Surrogate-model predictions

surrogate hybrid DFT (HSE06) predicts that a vacancy–K defect pair (V$_{\mathrm{Hf}}$–K$_{\mathrm{i}}$) in monoclinic hafnium oxide in P2$_1$/c has a binding energy E$_b$ for E$_F$ at midgap (> 0 is attractive) of 3.35 eV.